1. AgZnInF6 in No. 163, T = 300 K: ML-r2SCAN c-axis lattice thermal conductivity 0.85 W/(m K)